Machine-learning estimates, not calculations

We ran ML-HSE06 on As on S's site next to interstitial C in 2H-MoS2 [P63/mmc] and found that its binding energy (positive if they attract) (As_S(-1) + C_i(+1) → As_S–C_i(0)) is 1.04 eV.
We ran surrogate HSE06 on Cl on O's site next to Li on Ga's site in β-Ga2O3 [C2/m] and found that its binding energy (positive if they attract) (between neutral defects) is 4.23 eV.
When As on Zn's site next to Si on Zn's site in wurtzite ZnO [P63mc] is calculated with estimated HSE06, the binding energy (positive if they attract) (Fermi level at mid-gap) is -1.02 eV.
When Li on Hf's site next to interstitial Cr in monoclinic HfO2 [P21/c] is calculated with estimated HSE06, the binding energy (positive if they attract) (Li_Hf(-3) + Cr_i(0) → Li_Hf–Cr_i(-3)) is 0.93 eV.
We ran ML-estimated HSE06 on the complex formed by vanadium on the Ge site and O on the Si site in zincblende Si₀.₅Ge₀.₅ [F4̄3m] (an ordered alloy) and found that its binding energy (positive if they attract) (O_Si(0) + vanadium_Ge(+1) → O_Si–vanadium_Ge(+1)) is 1.38 eV.
We ran surrogate HSE06 on the complex formed by a N interstitial defect and Cu on the Sn site in tetragonal rutile tin(IV) oxide and found that its binding energy (positive if they attract) (Cu_Sn(-1) + N_i(+2) → Cu_Sn–N_i(+1)) is 3.02 eV.
We ran estimated HSE06 on the complex formed by Y on the Ga site and antisite Ga on the Zn sublattice in InGaZnO₄ (indium gallium zinc oxide) [P2/m] (an ordered alloy) and found that its binding energy (positive if they attract) (Fermi level at the conduction band's bottom) is 0.07 eV.
We ran ML-HSE06 on Al on Si's site next to interstitial O in α-quartz SiO2 [P3221] and found that its binding energy (positive if they attract) (between neutral defects) is 1.67 eV.
We ran ML-HSE06 on the complex formed by a Fe interstitial defect and a substitutional N impurity in Si (elemental silicon) and found that its binding energy (positive if they attract) (N_Si(0) + Fe_i(+1) → N_Si–Fe_i(+1)) is 1.02 eV.
When Li migration by the vacancy mechanism in NiSi [Pnma] (orthorhombic, on Ni's site, paired with a vacancy of Ni) is calculated with surrogate r2SCAN, the migration barrier is 2.27 eV.
We ran ML-estimated HSE06 on the complex formed by Ni on the B site and Mg on the B site in h-boron nitride and found that its binding energy (positive if they attract) (Mg_B(+1) + Ni_B(0) → Mg_B–Ni_B(+1)) is 1.6 eV.
When the complex formed by a F interstitial defect and a substitutional Ga impurity in C (carbon) [Fd3̄m] is calculated with ML-predicted HSE06, the binding energy (positive if they attract) (Ga_C(0) + F_i(-1) → Ga_C–F_i(-1)) is 1.02 eV.
When Fe on Be's site next to Y on Be's site in wurtzite BeO [P63mc] is calculated with estimated HSE06, the binding energy (positive if they attract) (Fermi level at the valence band's top) is -1.09 eV.
We ran estimated HSE06 on the complex formed by a Cr interstitial defect and Hf on the Ga site in GaN (gallium mononitride) and found that its binding energy (positive if they attract) (Hf_Ga(+1) + Cr_i(+1) → Hf_Ga–Cr_i(+2)) is -0.26 eV.
When the complex formed by W on the Ti site and Re on the Ti site in anatase titanium(IV) oxide is calculated with ML-HSE06 (remark: shallow levels aren't counted), the transition level above valence band (+1/0) is 3.61 eV.
When Sc hopping between interstitial positions in InP (indium monophosphide) (+3 charge state) is calculated with ML-r2SCAN, the migration barrier is 1.68 eV.
We ran ML-estimated HSE06 on the complex formed by a native O interstitial and Be on the Al site in sapphire (aluminium oxide) and found that its binding energy (positive if they attract) (between neutral defects) is 1.6 eV.
We ran ML-predicted HSE06 on C-vacancy-assisted migration of C-site Cu in 3C-carborundum (+1 charge state) and found that its migration barrier is 4.91 eV.
When K on Ga's site next to Sn on Ga's site in zinc-blende GaSb [F-43m] is calculated with ML-estimated HSE06 (remark: shallow levels aren't counted), the transition level above valence band (+1/0) is 0.08 eV.
We ran surrogate HSE06 on N on O's site next to Te on O's site in monoclinic ZrO2 [P21/c] (remark: shallow levels aren't counted) and found that its transition level above valence band (+3/+1) is 1.87 eV.
When the complex formed by Mg on the Si site and C on the Si site in β-trisilicon tetranitride is calculated with ML-HSE06 (remark: shallow levels aren't counted), the transition level above valence band (-2/-4) is 5.07 eV.
When the complex formed by a H interstitial defect and P on the O site in hexagonal lanthanum(III) oxide [P3̄m1] is calculated with surrogate HSE06, the binding energy (positive if they attract) (P_O(+1) + H_i(+1) → P_O–H_i(+2)) is 0.73 eV.
When the complex formed by Li on the Al site and Fe on the Al site in AlN (aluminium nitride) is calculated with estimated HSE06, the binding energy (positive if they attract) (Fe_Al(0) + Li_Al(+1) → Fe_Al–Li_Al(+1)) is 0.42 eV.
We ran ML-estimated HSE06 on Cl on Se's site next to Nb on Zn's site in zinc-blende ZnSe [F-43m] and found that its binding energy (positive if they attract) (Cl_Se(+1) + Nb_Zn(0) → Cl_Se–Nb_Zn(+1)) is 0.32 eV.